Tc3SBr7 (space group P3m1) by ML-r2SCAN+rVV10 and r2SCAN => hydrostatic charge coefficient d_h (absolute value) 1.8 pC/N
MgGaAlSe4 (space group I-4) by ML-r²SCAN => hydrostatic charge coefficient d_h (absolute value) 0.0 pC/N
La5Lu3O12 (space group I41) by ML-r²SCAN => hydrostatic charge coefficient d_h (absolute value) 0.2 pC/N
Hg2Sr3SeTe4 (space group I-4m2) by ML-r2SCAN+rVV10 and r2SCAN => hydrostatic charge coefficient d_h (absolute value) 0.6 pC/N
ScBi(PO4)2 (space group I-4m2) by ML-r²SCAN => hydrostatic charge coefficient d_h (absolute value) 0.2 pC/N
Mg2GdNbO6 (space group R3) by ML-r²SCAN => hydrostatic charge coefficient d_h (absolute value) 2.5 pC/N
ordered Mg0.25Hg0.25Cd0.5O (space group I-42m) by ML-r2SCAN+rVV10 and r2SCAN => hydrostatic charge coefficient d_h (absolute value) 0.0 pC/N
AlY15O24 (space group C2) by ML-r2SCAN and HSE06 => hydrostatic charge coefficient d_h (absolute value) 0.2 pC/N
Ti2Cr4CuN4O22 (space group C2) by ML-r2SCAN+U and HSE06 => hydrostatic charge coefficient d_h (absolute value) 1.8 pC/N
MnHf(AsS4)2 (space group I-4m2) by ML-r2SCAN+U and HSE06 => hydrostatic charge coefficient d_h (absolute value) 1.1 pC/N
ordered ZnSiAs0.5P1.5 (space group Pmn21) by ML-r²SCAN => hydrostatic charge coefficient d_h (absolute value) 0.3 pC/N
SiV2O6 (space group Cm) by ML-r2SCAN+U and HSE06 => hydrostatic charge coefficient d_h (absolute value) 6.2 pC/N
Si2Se (space group Ama2) by ML-r2SCAN+rVV10 and r2SCAN => hydrostatic charge coefficient d_h (absolute value) 3.2 pC/N
MgNi2MoO6 (space group P1) by ML-r2SCAN+U and HSE06 => hydrostatic charge coefficient d_h (absolute value) 7.2 pC/N
TiRuMoO6 (space group P42nm) by ML-r2SCAN+U and HSE06 => hydrostatic charge coefficient d_h (absolute value) 1.5 pC/N
Zn2HgCdSe4 (space group I-42m) by ML-r2SCAN+rVV10 and r2SCAN => hydrostatic charge coefficient d_h (absolute value) 0.0 pC/N
TiCrAg2BAsF12 (space group P1) by ML-r2SCAN+U and HSE06 => hydrostatic charge coefficient d_h (absolute value) 8.1 pC/N
Li2CaSi (space group P-43m) by ML-r²SCAN => hydrostatic charge coefficient d_h (absolute value) 0.1 pC/N
SrCdS2 (space group Cm) by ML-r²SCAN => hydrostatic charge coefficient d_h (absolute value) 4.3 pC/N
CaBi2TiO6 (space group R3) by ML-r²SCAN => hydrostatic charge coefficient d_h (absolute value) 31.0 pC/N
K3Mg2F7 (space group C2) by ML-r2SCAN+U and HSE06 => hydrostatic charge coefficient d_h (absolute value) 0.5 pC/N
BaMg5SnAs6 (space group Cc) by ML-r2SCAN+rVV10 and r2SCAN => hydrostatic charge coefficient d_h (absolute value) 1.9 pC/N
Ra3La4O9 (space group R3) by ML-r²SCAN => hydrostatic charge coefficient d_h (absolute value) 3.3 pC/N
SnGe3Pb2S6O2 (space group P3m1) by ML-r2SCAN+rVV10 and r2SCAN => hydrostatic charge coefficient d_h (absolute value) 11.7 pC/N